# Predictions of a model fitted to DFT for known or invented materials

Compound, Space group, System, Theory, Remark, Result
"amorphous SiB:H (53 at.% Si, 15 at.% B and 32 at.% H, 2.137 g/cm3)", -, -, ML-r2SCAN+rVV10, a learned potential made the glass, E_form 0.21 eV per atom
Co (0001) coating on fluorite-type CeO2 (110), -, -, ML-r2SCAN+rVV10, this method failed a lab check, work of separation (WoS) 1.74 J/m²
Pna21 MgSiN2 (120) on R-3m BaTiF6 (11-20), -, -, ML-r2SCAN+rVV10, this method failed a lab check, work of interfacial separation 0.95 J/m²
Lu2 S5 Zr1, "C2/c, no. 15", -, "ML-r2SCAN+U, with HSE06's ε∞", -, static dielectric constant ε0 21.1
Mn3 S21 Y11, "P2, no. 3", -, ML-r2SCAN+rVV10, -, effective mass of a hole (m*h) 4.9 mₑ
Ge2 Nb9 Pd6 Rh13 V2, "Cmcm, no. 63", -, ML-r2SCAN, -, free-carrier plasma frequency 2.54 eV
Mo1 O6 Y2, "P42/mnm, no. 136", -, ML-r2SCAN+U, -, shear modulus 71 GPa
a-SiO2/a-HfO2 heterostructure with a ternary oxide interlayer of 50 cation% Nd and 50 cation% Sc at a cation sheet density of 10.9×10¹⁴ cm⁻², -, -, ML-r2SCAN, a learned potential made the glass; this method failed a lab check; the HfO2 is largely crystalline, threshold voltage shift -0.381 V
Nb1 V4 Zr3, "C2/m, no. 12", -, ML-r2SCAN, -, E_form 0.08 eV per atom
O4 Sr1 Zn3, "Pmn21, no. 31", -, ML-r2SCAN, -, conduction-band effective mass 0.276 mₑ
ordered Hf0.5Zr0.5S3 (010), "Pm, no. 6", from the bulk band edges, ML-r2SCAN+rVV10, -, ionisation energy 6.09 eV
Sn, I4/mmm, dilute Ag solute, ML-r2SCAN, -, solution energy E_sol (elemental solute reference) 0.42 eV